crystal, functional, remark, work of adhesion W_ad for rigid separation [J/m2]
Fe3Si in contact with a-Al2O3, ML-r2SCAN, a learned potential made the glass, 1.40